crystal; space group; method; remark; highest phonon wavenumber at q = 0 (without LO–TO splitting) [cm⁻¹]
sodium scandium indium oxide (Na3Sc2InO6); C2/m, No. 12; ML-r²SCAN; without LO-TO splitting; 569